# Output of a DFT surrogate for possibly hypothetical materials (not calculations)

With ML-r2SCAN+rVV10, we obtain for ordered Ge0.5Si0.5(10-10) (P63mc) an ionisation energy of 4.85 eV.

Calculations on the (110) surface of CsAg2VTe4 (Ama2) with ML-DFT-r2SCAN yield an ionisation energy of 4.15 eV.

Calculations on K(110)/baddeleyite-structured ZrO2(111) with ML-r2SCAN+rVV10 (remark: this method failed a lab check) yield an ideal work of separation (W_sep) of 0.44 J m⁻².

Calculations on CaIn2N2 (R-3m) with ML-DFT-r2SCAN yield an orientation-averaged linear expansion coefficient α(300 K) of 9.0 10⁻⁶/K.